Compound, Space group, System, Theory, Remark, Result
Rb₃Tb₃PuO₈ (rubidium terbium plutonium oxide), "R-3m, no. 166", -, ML-DFT-r2SCAN, -, mh* 7.8 m_e
Bi2NiHfO6, R3, -, ML-r2SCAN+U, -, electron effective mass 0.92 m_e
Sc₈PTe₄Se₃, "P3m1, no. 156", -, ML-r2SCAN+rVV10, -, predicted band gap 0.00 eV
"In₀.₁₈₇₅Ga₀.₈₁₂₅As₀.₆₂₅Sb₀.₃₇₅/Zn₀.₁₈₇₅Cd₀.₂₅Mg₀.₅₆₂₅S₀.₄₃₇₅Se₀.₁₈₇₅Te₀.₃₇₅ heterostructure, pseudomorphic on InP(001)", -, -, ML-HSE06 with spin–orbit coupling, this method failed a lab check, ΔEc (Zn₀.₁₈₇₅Cd₀.₂₅Mg₀.₅₆₂₅S₀.₄₃₇₅Se₀.₁₈₇₅Te₀.₃₇₅ relative to In₀.₁₈₇₅Ga₀.₈₁₂₅As₀.₆₂₅Sb₀.₃₇₅) 0.50 eV
CaHfWO6, R3, -, ML-DFT-r2SCAN, -, static k value 20.5
Y₈MgZn₃Te₈Se₈, "P-4m2, no. 115", "neutral Se monovacancy, under selenium-rich conditions", ML-r2SCAN+rVV10, -, defect formation energy 4.34 eV
Ca₂Sn (dicalcium stannide), "Pnma, no. 62", "paired Ca-on-Sn and Sn-on-Ca antisites, charge: 0", ML-DFT-r2SCAN, -, formation energy of a close antisite pair 4.21 eV
Hf7Nb3B23W7, P-1, (10-1) surface, ML-DFT-r2SCAN, -, surface energy 2.73 J m⁻²
GaN(000-1)/PdBi₂ interface, -, -, ML-DFT-r2SCAN, -, specific interfacial energy 1.64 J m⁻²
MgTaSi (magnesium tantalum silicide), "P4/nmm, no. 129", -, ML-DFT-r2SCAN, -, predicted band gap 0.00 eV
GdThSb₂ (gadolinium thorium antimonide), "R-3m, no. 166", -, ML-r2SCAN+rVV10, -, modulus of rigidity 38.4 GPa
1L ZrS₂/NiB₂(111), -, -, ML-r2SCAN+rVV10 with HSE06 band edges, this method failed a lab check, n-type barrier height 0.43 eV
amorphous Si40N33Mg27 oxide, -, -, ML-DFT-r2SCAN, a learned potential made the glass, DC dielectric constant 6.25
Ca₈Zn₃Ge₂Pd₉Au₂, "R3m, no. 160", -, ML-DFT-r2SCAN, -, modulus of rigidity 27.1 GPa
SrThAs₂ (strontium thorium arsenide), "R-3m, no. 166", -, ML-r2SCAN+rVV10, -, mh* 0.58 m_e
Sr2AgSi3, Fmmm, "neutral Sr vacancy, Sr-rich", ML-DFT-r2SCAN, -, defect formation energy 3.45 eV